In place of calculations or measurements, all entries below give a machine-learned model's estimate of what the named method would yield. Some random noise has been added.

Next is Li on Si(001) with one H atom in an interstitial position at the interface (remark: an idealized interface), where estimated r2SCAN puts the best-site segregation energy at -1.8 eV.
If estimated r2SCAN is used for the Ni3Ge/Si(111) interface with Ta at an interstitial site (remark: an idealized interface), the resulting segregation energy (minimum dopant energy over interface sites minus its energy within the semiconductor) is -1.6 eV.
Modelling the first-neighbour pair formed by a single La atom replacing Zr and substitutional Na on the Hf site in Hf0.5Zr0.5O2 in hafnia's polar orthorhombic form, with Hf and Zr in alternate (001) planes with estimated HSE06, one finds that the binding energy (drop in energy from two distant neutral defects to one neutral pair) is -0.3 eV.
In this work, the pair stabilization energy (energy saved by combining two neutral defects into a neutral complex) for the first-neighbour pair formed by an extra Ni atom between lattice sites and one Zn atom in an interstitial position in SiC (F-43m) at the estimated HSE06 level is about 1.8 eV.
Method: estimated r2SCAN; property: relaxed interfacial work of separation; structure: CuAu(101) on SiC(10-10) (4H structure) with H at a coverage of 3/4 ML trapped beneath the film (remark: not checked against measurements); value: 0.2 J/m2.
We report the estimated r2SCAN+rVV10 separation energy per unit area (after relaxation, impurity kept on the side that minimizes the energy) for CoAl(110) bonded to MoB2(01-12) (rhombohedral MoB2 structure) with 13.9 atoms of S per square nanometre in between (remark: this method has passed no lab check, and failed one on pairs that react) as 2.8 J/m2.
For the binding energy (neutral pair relative to its separate neutral parts, positive if bound) of the 1NN complex of one Ru atom in place of a host Ti atom with substitutional Al on the Ti site in rutile TiO2, estimated HSE06 yields 0.9 eV.
The estimated HSE06 data give the defect-pair binding energy (all species neutral, positive for attraction) for the first-neighbour pair formed by As occupying one C site and the Ti-on-Si substitution in SiC (F-43m) as 0.8 eV.
Estimated r2SCAN+rVV10 puts the relaxed separation work (lower of the values for leaving the impurity on the film or on the substrate) for Pd(111)/HfO2(110) (polar orthorhombic hafnia structure) with 4.1 atoms of H per square nanometre between film and substrate (remark: this method failed a lab check: a work of adhesion's change between two substrates) at 1.6 J/m².
Turning to Ti(0001) on Ti-ended Mn5Si3-type Ti5Si3(10-11) with Mn at 0.88 monolayer coverage trapped beneath the film (remark: this method has passed no lab check, and failed one on pairs that react), the estimated r2SCAN+rVV10 relaxed separation energy per unit area amounts to 5.3 J/m2.
